Estimates, from a fitted model

For each compound: ML-estimated bulk modulus [GPa]; ML-estimated coefficient of thermal conductivity [W/(cm K)]
C$_3$B is 129, 0.72
Co$_2$O$_3$ (cobalt(III) oxide) is 236, 0.17
CoC19S2N4FO4 is 15.6, 0.046
Ga$_{0.99}$Bi$_{0.01}$ is 60, 0.42
LuFe$_2$S$_4$ is 68, 0.024
CoCrIr is 245, 0.33
Li3HSe2 is 20.8, 0.030
ReHO is 186, 0.26
NiBMo is 292, 0.24
Lu3C is 70, 0.10
GePS is 22.2, 0.057
Zn3Cr2(NiO4)3 (space group Ia-3d) is 128, 0.031
Mo2.06S2.92O0.08 is 93, 0.037
RbCe$_2$NdW$_3$O$_{11}$ is 137, 0.027
TbMoBrO$_4$ is 63, 0.027
ScS3 is 47.4, 0.045